Learned estimates of DFT results for materials that may not exist.

[ML-r2SCAN+rVV10] Mo3Li8K2P2Se19 (space group Cc, monoclinic): G = 9 GPa
[ML-r2SCAN] Ba2Pt5Si3O18 (space group P-6): static k value = 10
[ML-r2SCAN] Re4AsIr2Os (space group P-6m2, hexagonal): free-carrier plasma frequency = 4.9 eV
[ML-HSE06 with spin-orbit coupling where it matters, averaged at 300 K, over all directions] ScIn3N4 (space group Cmcm): average hole effective mass (HSE06) = 1.3 m0